Machine-learning estimates, not calculations

Q: What does ML-r²SCAN+rVV10 give for Fm-3m HfC(100) on Pnma TiSi(001)?
A: The work of separation is 2.42 J m⁻².